Surrogate-model predictions

formula; method; work of separation [J m-2]
TiRu(111) on an Os(0001) substrate; ML-r2SCAN+rVV10; 5